Machine-learning estimates, not calculations

PdHg(111) [P4/mmm] on top of Mg₂SiO₄(100) [Pnma]; ML-estimated r2SCAN+rVV10 (remark: this method failed a lab check: work of separation); work of separation 0.92 J/m²
FeAl₆(001) [Cmcm] on top of Ge(110) [Fd-3m]; ML-estimated r2SCAN+rVV10 (remark: this method failed a lab check: work of separation); work of separation 1.8 J/m²
Pd₂B(101) [Pnnm] on top of NdB₆(111) [Pm-3m]; ML-estimated r2SCAN+rVV10; work of separation 2.17 J/m²
Mo₂B(001) [I4/mcm] on top of Ga(001) [Cmce]; ML-estimated r2SCAN+rVV10; work of separation 3.43 J/m²
MoP(10-11) [P-6m2] on top of YPt₂(110) [Fd-3m]; ML-estimated r2SCAN+rVV10; work of separation 3.21 J/m²
TiSb₂(110) [I4/mcm] on top of TiAl₃(101) [I4/mmm]; ML-estimated r2SCAN+rVV10; work of separation 2.37 J/m²
TaGe₂(0001) [P6₂22] on top of AlPO₄(0001) [P3₁21]; ML-estimated r2SCAN+rVV10 (remark: this method failed a lab check: work of separation); work of separation 1.82 J/m²
CuI(100) [F-43m] on top of InN(11-20) [P6₃mc]; ML-estimated r2SCAN+rVV10; work of separation 0.99 J/m²